| Formula | Symmetry | Method | Result |
|---|---|---|---|
| Rh3Cu13 | Amm2, #38 | ML-r2SCAN, quasi-harmonic to first order | r2SCAN-calculated average linear thermal expansivity at T = 300 K 13.1 ppm/K |
| Ga2TiLa | Cmcm, #63 | ML-r²SCAN | orientation-averaged linear expansion coefficient α(300 K) 11.7 ppm/K |
| MgWO3 | Cmcm | ML-r2SCAN+U | orientation-averaged linear expansion coefficient α(300 K) 6.8 ppm/K |
| MgLi4P2 | I2_12_12_1, #24 | ML-r2SCAN+rVV10, quasi-harmonic to first order | r2SCAN-calculated average linear thermal expansivity at T = 300 K 23.2 ppm/K |
| La4V21InGe4 | Pnma | ML-r²SCAN | orientation-averaged linear expansion coefficient α(300 K) 10.0 ppm/K |
| Nb3As | P4_2/n, #86 | ML-r2SCAN, quasi-harmonic to first order | r2SCAN-calculated average linear thermal expansivity at T = 300 K 7.3 ppm/K |
| In2BaF8 | C2/m, #12 | ML-r2SCAN, quasi-harmonic to first order | r2SCAN-calculated average linear thermal expansivity at T = 300 K 16.5 ppm/K |
| Pt3Ta2Sb3 | Pmmm, #47 | ML-r2SCAN, quasi-harmonic to first order | r2SCAN-calculated average linear thermal expansivity at T = 300 K 8.8 ppm/K |
| Al2Sc3Sb2As3O20 | Pmmm, #47 | ML-r2SCAN+rVV10 | orientation-averaged linear expansion coefficient α(300 K) 4.4 ppm/K |
| C22H36N4O12 | P-1, #2 | ML-r2SCAN, quasi-harmonic to first order | r2SCAN-calculated average linear thermal expansivity at T = 300 K 21.9 ppm/K |
| ZrSiSb | P4/nmm, #129 | ML-r²SCAN | orientation-averaged linear expansion coefficient α(300 K) 9.9 ppm/K |
| Bi3SbAs2 | Cmc2_1, #36 | ML-r2SCAN+rVV10 | orientation-averaged linear expansion coefficient α(300 K) 9.9 ppm/K |
| Co2BeO4 | P4_122, #91 | ML-r2SCAN, quasi-harmonic to first order | r2SCAN-calculated average linear thermal expansivity at T = 300 K 5.6 ppm/K |
| FeMn3Si4 | R3, #146 | ML-r2SCAN, quasi-harmonic to first order | r2SCAN-calculated average linear thermal expansivity at T = 300 K 10.2 ppm/K |
| CdIn2S4 | C2 | ML-r2SCAN, quasi-harmonic to first order | r2SCAN-calculated average linear thermal expansivity at T = 300 K 7.2 ppm/K |
| Au2Pt4Tl3Mg3 | I-4m2, #119 | ML-r2SCAN, quasi-harmonic to first order | r2SCAN-calculated average linear thermal expansivity at T = 300 K 16.6 ppm/K |
| PbHgCu2Se4 | Cmmm, #65 | ML-r²SCAN | orientation-averaged linear expansion coefficient α(300 K) 16.3 ppm/K |
| TmNiC2 | Amm2 | ML-r²SCAN | orientation-averaged linear expansion coefficient α(300 K) 7.8 ppm/K |
| ThSe2 | P-3m1, #164 | ML-r2SCAN+rVV10 | orientation-averaged linear expansion coefficient α(300 K) 11.3 ppm/K |
| perovskite HfLaO2N | - | ML-r2SCAN, quasi-harmonic to first order | r2SCAN-calculated average linear thermal expansivity at T = 300 K 7.7 ppm/K |
| IrTa3C2 | P6_3/mmc, #194 | ML-r²SCAN | orientation-averaged linear expansion coefficient α(300 K) 5.9 ppm/K |
| CaSc2S4 | Fd-3m | ML-r²SCAN | orientation-averaged linear expansion coefficient α(300 K) 7.6 ppm/K |
| Au3Zn3Se4 | I-43d, #220 | ML-r2SCAN, quasi-harmonic to first order | r2SCAN-calculated average linear thermal expansivity at T = 300 K 13.1 ppm/K |
| Y6Mn3Sn3Ge4 | P21/m | ML-r²SCAN | orientation-averaged linear expansion coefficient α(300 K) 12.3 ppm/K |